Learned estimates of DFT results for possibly hypothetical materials:

Compound & Symmetry & Method & abs. cross section per particle volume (small sphere in water, 400–700 nm) [μm²/μm³] \\
\hline
Cr$_{2}$Al$_{4}$IrSr & P2$_{1}$, #4 & ML-r2SCAN meta-GGA & 15.5 \\
La2Pd4AgAs3 & P-4m2 & ML-r2SCAN meta-GGA & 17.1 \\
PtIr$_{2}$Al$_{9}$Ti$_{4}$Hf$_{2}$ & P$\bar{1}$, #2 & ML-r2SCAN meta-GGA & 15.2 \\
Sc2Ru3 & I4/mmm & ML-r2SCAN meta-GGA & 11.3 \\
CrW$_{3}$B$_{4}$ & F$\bar{4}$3m, #216 & ML-r2SCAN meta-GGA & 13.5 \\
Ag$_{5}$MgZn$_{6}$ & Immm, #71 & ML-r2SCAN meta-GGA & 12.7 \\
Ni$_{2}$MgBa$_{2}$ & Immm, #71 & ML-r2SCAN meta-GGA & 19.4 \\
Mg$_{6}$GaAg$_{24}$Te$_{3}$Ru$_{3}$ & C2/m, #12 & ML-r2SCAN meta-GGA & 18.6 \\
AuSrZn & P4/nmm, #129 & ML-r2SCAN meta-GGA & 26.8 \\
ZrPt14Sn & Cmc21 & ML-r2SCAN meta-GGA & 13.6 \\
AgRuZrSc & P4mm, #99 & ML-r2SCAN meta-GGA & 15.1 \\
AgY$_{3}$Ba$_{2}$Ge$_{4}$ & P$\bar{4}$m2, #115 & ML-r2SCAN meta-GGA & 15.4 \\
Pd$_{3}$Ag & P4/mmm, #123 & ML-r2SCAN meta-GGA & 18.6 \\
YGaC2 & Amm2 & ML-r2SCAN meta-GGA & 17.1 \\
Ho$_{3}$BC$_{3}$ & Pmn2$_{1}$, #31 & ML-r2SCAN meta-GGA & 14.9 \\
Ba4PbF & Cmcm & ML-r2SCAN meta-GGA & 25.1 \\
KAu4Ga2Al & Pc & ML-r2SCAN meta-GGA & 15.0 \\
AlRuSr & Pnma, #62 & ML-r2SCAN meta-GGA & 18.7 \\
AgY$_{2}$Ge & R$\bar{3}$m, #166 & ML-r2SCAN meta-GGA & 17.1 \\
Ga$_{2}$FeMgY & P$\bar{4}$3m, #215 & ML-r2SCAN meta-GGA & 15.1 \\
NPd8 & I4/mmm & ML-r2SCAN meta-GGA & 16.5 \\
BiTa & Pmma, #51 & ML-r2SCAN+rVV10 & 11.2 \\
SnRh$_{2}$Y & Fm$\bar{3}$m, #225 & ML-r2SCAN meta-GGA & 15.0 \\
GaRu$_{3}$Ti$_{4}$ & P4/mmm, #123 & ML-r2SCAN meta-GGA & 7.87 \\